{"formula": "SrRuRhSi2", "sg": "#119", "xc": "ML-DFT-r2SCAN", "interband ε2 (3 eV)": 10.1}
{"formula": "Mg2RhGa6", "sg": "P-3m1", "xc": "ML-DFT-r2SCAN", "interband ε2 (3 eV)": 18.8}
{"formula": "SrIn6Ga6Sn6", "sg": "I41/a", "xc": "ML-DFT-r2SCAN", "interband ε2 (3 eV)": 10.9}
{"formula": "Cu4HgGa", "sg": "#216", "xc": "ML-DFT-r2SCAN", "interband ε2 (3 eV)": 9.8}